Estimates for ideal, clean interfaces

When TiAl(101) on SiC(11−20) (4H structure) is calculated with estimated r2SCAN+rVV10 (remark: this method failed its lab check), the work of interfacial separation per unit area is 3.6 J/m^2.
When Ni(111) on LaGaO3(120) (orthorhombic perovskite structure) is calculated with estimated r2SCAN+rVV10 (remark: this method failed a lab check: a work of adhesion's change between two substrates), the work of interfacial separation per unit area is 1.5 J/m^2.
When Ni₂Si(001) grown on Ga₄GeO₈(201̄) is calculated with estimated r2SCAN+rVV10 (remark: this method failed a lab check: work of separation), the interface separation energy is 0.9 J/m^2.
We ran estimated r2SCAN+rVV10 on Pt₃Ge(101) grown on NbRh₃(111) and found that its interface separation energy is 4.5 J/m^2.